Wherever a method is named below, the value is a machine-learned estimate of what it would give, not a calculation or measurement. Some random noise has been added.

The short answer is that the ML-predicted HSE binding energy (positive if they attract) (between neutral defects) for a pair made of chlorine incorporated on the arsenic sublattice and tungsten in an interstitial position in CuAu-I ordered As$_{2}$GaIn (chemically ordered alloy) is 1.3 eV.
The ML-predicted r2SCAN+rVV10 value of the relaxed film-substrate work of separation for AgMg(110) bonded to Si-terminated Ti₃SiC₂(0001) (312 MAX structure) with F at 1/2 monolayer coverage in between (remark: this method has passed no lab check, and failed one on pairs that react) is about 0.56 J m⁻².
ML-predicted r²SCAN puts the work of separation for NiAl(110)/Y-terminated YB₂(0001) (aluminium diboride structure) with 12.8 atoms of S per square nanometre between film and substrate (remark: not checked against measurements) at 1.1 J m⁻².
This section concerns a nearest-neighbor Li_Si–Mg_Si pair in diamond cubic elemental silicon, whose E_bind for neutral defects (isolated defects minus complex) in ML-predicted HSE is about 2.37 eV.
The short answer is that the ML-predicted r2SCAN+rVV10 relaxed interfacial work of separation for Cu(001) on Ta₃N₅(110) (pseudobrookite structure) with 8.9 B atoms per square nanometre where the two meet (remark: this method failed its lab check) is 1.39 J m⁻².
At the ML-predicted r²SCAN level, the segregation energy (dopant energy at the best interface site minus that inside the semiconductor) for an extra S atom between lattice sites at the junction of HfSiO₄ and Si(001) (remark: an idealized interface; a learned potential made the glass) is -2.3 eV.
The E_bind (positive = bound) for neutral pair from neutral constituents obtained with ML-predicted HSE for Re on Ge's site next to interstitial Sc in zinc-blende SiGe (F-43m, an ordered alloy) is about 1.9 eV.
